{"compound": "ruthenium", "space_group": "No. 223", "system": "isolated Au impurity", "method": "ML-r2SCAN", "heat of solution from its element [eV]": 1.2}